crystal	space group	case	method	ionization potential [eV]
Rb2TeS4(131) surface	C2/m	from the bulk band edges	ML-r²SCAN+rVV10	4.46
LiB6N	Amm2	(113) surface, from the bulk band edges	ML-hybrid DFT (HSE06)	5.52
Sr3MgZn8O12(010) surface	Immm	from the bulk band edges	ML-hybrid DFT (HSE06)	5.76
Li2MoTe3(001) surface	P1	from the bulk band edges	ML-hybrid DFT (HSE06)	4.90